Machine-learning estimates, not calculations

formula  theory  remark  ideal work of separation [J/m^2]
film of Co2Si(101) on KErTe2(0001)  ML-predicted r²SCAN+rVV10  this method failed a lab check: work of separation  0.54
film of Rh(110) on Pt(100)  ML-predicted r²SCAN+rVV10  -  4.26